Machine-learning estimates, not calculations

baddeleyite-type hafnium oxide, nearest-neighbor Al_Hf–Fe_i pair
functional: ML-HSE06
association energy for Al_Hf⁻ + Fe_i³⁺ → (Al_Hf–Fe_i)²⁺ (isolated defects minus complex): 1.91 eV

gallium nitride, nearest-neighbor C_Ga–Fe_i pair
functional: estimated HSE06
association energy for neutral defects (isolated defects minus complex): 1.57 eV